Estimated by a model fitted to DFT

With ML-estimated HSE06, we obtain for Ag on Hf's site next to a vacancy of Hf in monoclinic HfO2 a binding energy (positive if they attract) (Ag_Hf(0) + v_Hf(0) → Ag_Hf–v_Hf(0)) of 1.2 eV.

With surrogate HSE06, we obtain for the O_i defect and substitutional Mo on the Ga site side by side in beta-Ga2O3 a binding energy (positive if they attract) (Mo_Ga(0) + O_i(0) → Mo_Ga–O_i(0)) of 1.49 eV.

Calculations on Ba on the Si sublattice adjacent to one Y atom in place of a host Si atom in beta-Si3N4 (P63/m) with ML-estimated HSE06 yield a binding energy for Ba_Si(-2) + Y_Si(-1) → Ba_Si–Y_Si(-3) of -0.55 eV.

With ML-estimated HSE06, we obtain for Li in place of one Al atom paired with Si on the Al site in rhombohedral LaAlO3 (R-3c) a complex binding energy for total charge +2 of 0.17 eV.

With ML-predicted HSE06, we obtain for B on Al's site next to Ga on Al's site in theta-Al2O3 a fixed-charge binding energy (q = +1) of 0.03 eV.

With ML-predicted HSE06, we obtain for Ge on Ga's site next to Y on Ga's site in wurtzite GaN an association energy for Ge_Ga(+1) + Y_Ga(0) → Ge_Ga–Y_Ga(+1) of 0.06 eV.

Calculations on oxygen substituting for nitrogen paired with interstitial copper in BN (F-43m) with ML-predicted HSE06 yield an association energy for O_N(+1) + Cu_i(+2) → O_N–Cu_i(+3) of -2.12 eV.

With ML-predicted HSE06, we obtain for a nearest-neighbor pair of Sb at a Zn site and a Ga_O substitution in wurtzite ZnO (P63mc) an energy gain upon Ga_O(+1) + Sb_Zn(+3) → Ga_O–Sb_Zn(+4) of -0.39 eV.

With estimated HSE06, we obtain for the N_As-Na_In pair in CuAu-I ordered InGaAs2 (an ordered alloy) an energy lowering upon pairing, N_As(0) + Na_In(-1) → N_As–Na_In(-1) of 0.73 eV.

Calculations on substitutional molybdenum on the copper sublattice paired with tellurium on the oxygen site in cuprite Cu2O with ML-HSE06 yield a fixed-charge binding energy for Mo_Cu(+1) + Te_O(0) → Mo_Cu–Te_O(+1) of 0.22 eV.

With ML-estimated HSE06, we obtain for Lu substituting for La directly beside the Ge-on-La substitution in hexagonal La2O3 a complex binding energy with E_F at the conduction band's bottom of -0.02 eV.

Calculations on a Ca_Si substitution next to a S_Si substitution in diamond cubic Si (Fd-3m) with ML-HSE06 yield an association energy for Ca_Si(0) + S_Si(+1) → Ca_Si–S_Si(+1) of 2.33 eV.

Calculations on a complex of Re substituting for Ga and Y in place of one In atom in InGaZnO4 (P2/m) (an ordered alloy) with ML-predicted HSE06 yield a binding energy (positive if they attract) (Re_Ga(+3) + Y_In(0) → Re_Ga–Y_In(+3)) of 0.08 eV.

Calculations on the Cd_Si-Li_i complex in orthorhombic Si2N2O with estimated HSE06 yield a binding energy of the pair in charge state -3 of -0.26 eV.

Calculations on Ag on Si's site next to F on O's site in alpha-quartz SiO2 (P3221) with ML-HSE06 yield an energy released by the reaction Ag_Si(0) + F_O(+1) → Ag_Si–F_O(+1) of 2.06 eV.

With surrogate HSE06, we obtain for W in place of one Mo atom beside Ge at a Mo site in bulk 2H-MoS2 a binding energy (positive if they attract) (Ge_Mo(-2) + W_Mo(0) → Ge_Mo–W_Mo(-2)) of -0.18 eV.

Calculations on the Lu_Si-P_O pair in ZrSiO4 (I41/amd) with ML-HSE06 yield a binding energy (positive if they attract) (Fermi level at mid-gap) of 0.38 eV.

Calculations on the Si_Ce substitutional defect paired with the Cu interstitial at nearest-neighbour distance in ceria (CeO2) (Fm-3m) with ML-estimated HSE06 yield a fixed-charge binding energy for Si_Ce(0) + Cu_i(0) → Si_Ce–Cu_i(0) of 1.21 eV.

Calculations on a nearest-neighbor pair of interstitial nitrogen and interstitial chromium in wurtzite AlN (P63mc) with ML-HSE06 yield a binding energy (positive if they attract) (Fermi level at the conduction band's bottom) of 1.18 eV.

Calculations on the Pd-on-Si substitution as a nearest neighbour of Mg occupying one Si site in 4H-SiC (P63mc) with ML-estimated HSE06 yield a binding energy in the neutral charge state of 0.56 eV.

Calculations on Al on Zr's site next to a vacancy of Zr in monoclinic ZrO2 (P21/c) with ML-estimated HSE06 yield an association energy for Al_Zr(-1) + v_Zr(-2) → Al_Zr–v_Zr(-3) of 0.7 eV.

Calculations on a single Re atom replacing Ga immediately neighbouring Sb at a site normally held by Ga in zinc-blende GaAs with ML-predicted HSE06 yield an energy lowering upon pairing, Re_Ga(0) + Sb_Ga(+2) → Re_Ga–Sb_Ga(+2) of 0.15 eV.

Calculations on one As atom in place of a host Ge atom as a nearest neighbour of Ga on the Si sublattice in SiGe, ordered as zinc blende (the real alloy is random) with ML-estimated HSE06 yield a pair binding energy at total charge 0 of 0.63 eV.

With ML-predicted HSE06, we obtain for tin in place of one gallium atom beside a germanium atom occupying a gallium site in zinc-blende GaP a reaction energy gain for Ge_Ga(+1) + Sn_Ga(+1) → Ge_Ga–Sn_Ga(+2) of -0.32 eV.

Calculations on molybdenum substituting for carbon next to a Zn_C substitution in diamond with surrogate HSE06 yield a binding energy with pair and constituents neutral of 6.71 eV.

Calculations on Lu substituting for Sc and N at an interstitial site on neighbouring sites in cubic Sc2O3 (Ia-3) with estimated HSE06 yield a binding energy (positive if they attract) (Lu_Sc(0) + N_i(+2) → Lu_Sc–N_i(+2)) of 0.1 eV.

Calculations on As substituting for Ge and one Be atom in place of a host Ge atom on neighbouring sites in diamond-cubic Ge (Fd-3m) with surrogate HSE06 yield a charge-conserving binding energy for As_Ge(+1) + Be_Ge(-2) → As_Ge–Be_Ge(-1) of 0.74 eV.

With ML-HSE06, we obtain for a nearest-neighbor pair of In on the Ti site and an Ag atom occupying a Ti site in rutile TiO2 an energy released by the reaction Ag_Ti(-1) + In_Ti(-1) → Ag_Ti–In_Ti(-2) of 0.05 eV.

With ML-predicted HSE06, we obtain for Hf substituting for Sn paired with a Mo_Sn substitution in α-SnO (P4/nmm) a charge-conserving binding energy for Hf_Sn(0) + Mo_Sn(0) → Hf_Sn–Mo_Sn(0) of 0.09 eV.

Calculations on a complex of P substituting for In and substitutional Ti on the In sublattice in bixbyite In2O3 with ML-estimated HSE06 yield an equilibrium binding energy at the conduction band's bottom of 0.37 eV.

With surrogate HSE06, we obtain for the first-neighbour pair formed by a single Lu atom replacing W and one In atom in place of a host W atom in 2H-WSe2 (P63/mmc) a binding energy (positive if they attract) (between neutral defects) of 0.83 eV.

Calculations on substitutional C on the P site immediately neighbouring substitutional La on the In site in zinc-blende InP with ML-estimated HSE06 yield a binding energy (positive if they attract) (C_P(-1) + La_In(0) + h⁺ → C_P–La_In(0)) of 0.28 eV.